Properties predicted by machine learning for materials that may not exist (not first-principles results).

V<sub>3</sub>O<sub>4</sub>F<sub>2</sub> in P2<sub>1</sub>; ML-r2SCAN+U+rVV10; estimated ∂E<sub>g</sub>/∂(ln V): 1.99 eV
GeSn<sub>2</sub>O<sub>6</sub> in P-1; ML-r2SCAN+U; vibrational Helmholtz free energy at 600 K: -28 meV per atom
Ag<sub>4</sub>Ba<sub>5</sub>Ga in C2/m; ML-r²SCAN; smallest principal value of unscreened ħω_p: 1.94 eV
P<sub>4</sub>H<sub>6</sub>N<sub>2</sub>O<sub>4</sub>S in P-1; ML-r2SCAN+rVV10 shifted to the HSE06 gap; Δn(λ → ∞): 0.110
Y<sub>24</sub>U<sub>3</sub>Ni<sub>21</sub>Ge<sub>16</sub> in Cmcm; ML-r²SCAN; min. plasma freq.: 0.91 eV
Hf<sub>3</sub>GaNb in Cmcm; ML-r²SCAN; estimated band gap including spin-orbit coupling: 0.00 eV
Ba<sub>3</sub>GaN<sub>3</sub> in P6<sub>3</sub>/m; ML-r²SCAN; polaron mass for electrons: 0.352 m_e
In<sub>3</sub>Sb<sub>3</sub>Te<sub>2</sub>Se<sub>4</sub>S<sub>2</sub> in Pmm2; ML-r2SCAN+rVV10; Fermi-level DOS including spin-orbit effects: 0.087 per eV per atom
Sc5Ti in P4/mmm; ML-r²SCAN; visible light transmission (VLT) through a 10 nm film: 35.5 %
Mg<sub>8</sub>Ti<sub>15</sub>In<sub>4</sub>Ni<sub>3</sub> in I4/mmm; ML-r²SCAN; lowest bulk plasmon energy: 14.3 eV
MnSnSe in Cmme; ML-r2SCAN+rVV10; theoretical density: 6.28 g/cm^3
LaAuRh2Ga4 in R-3m; ML-r²SCAN; lowest bulk plasmon energy: 13.9 eV
wurtzite-stannite Cu<sub>2</sub>ZnGeTe<sub>4</sub>, at 300 K; ML-r²SCAN; frequency below which phonons contribute 50% of κ<sub>L</sub>: 32.5 cm^-1
Re<sub>7</sub>Ni<sub>9</sub> in I4/mmm; ML-r²SCAN (remark: probably metallic, and in good metals electrons carry most of the heat); minimum lattice thermal conductivity κ<sub>min</sub>: 1.15 W/(m·K)
Zn(0001)/BaO(001) interface; ML-r2SCAN+rVV10; interfacial distance: 2.78 angstrom
SrRuS<sub>3</sub> in P2<sub>1</sub>/m; ML-r²SCAN; max. atomic-sphere spin moment m<sub>s</sub>: 0.73 μ_B